## AuSn(101̄0)/Cu₂CdSnS₄(001)
ML-r2SCAN+rVV10 with HSE06 band edges results
remark: this method failed a lab check
n-type SBH: 0.10 eV

## YSeF (P4/nmm), Se vacancy
ML-HSE06 hybrid DFT results
remark: further charges may be stable
E(+1/0) - E_VBM: 1.94 eV

## La2Ta2Hg2PtO11 (Cmc21)
ML-r2SCANh results
estimated band gap: 2.18 eV

## Ta₂MnBa₃O₉ (P3̄m1)
ML-HSE06 hybrid DFT results
optical dielectric constant: 4.23

## La₀.₅Y₀.₅Al₀.₂₅Sc₀.₇₅O₃/La₀.₅Y₀.₅ScO₃ (substrate: LaAl₀.₇₅Lu₀.₂₅O₃(001))
an ML model of a dielectric-dependent hybrid+SOC results
remark: this method failed a lab check
conduction band step from La₀.₅Y₀.₅Al₀.₂₅Sc₀.₇₅O₃ to La₀.₅Y₀.₅ScO₃: -0.06 eV

## Mo3PtGa3Ge2 (P-62m)
ML-r2SCAN meta-GGA results
plasma energy ħω_p: 2.57 eV

## InAs/Al0.875Ga0.125As0.375Sb0.625 on InP(001)
ML-HSE06+SOC results
remark: this method failed a lab check
conduction band step from InAs to Al₀.₈₇₅Ga₀.₁₂₅As₀.₃₇₅Sb₀.₆₂₅: 1.13 eV

## Sr3Si3Sn2Pd3 (F-43m)
ML-r2SCAN meta-GGA results
shear modulus G: 28.6 GPa